Estimates for ideal, clean interfaces

Compound, Functional, Remark, W_sep [J/m2]
Im-3m Ta(110) on Aem2 Bi2TeO5(100), ML-predicted r2SCAN+rVV10, this method failed a lab check: work of separation, 3.62
Nb2AlC(0001) (P63/mmc)/Ti8C5(0001) (R-3m) interface, ML-predicted r2SCAN+rVV10, -, 5.98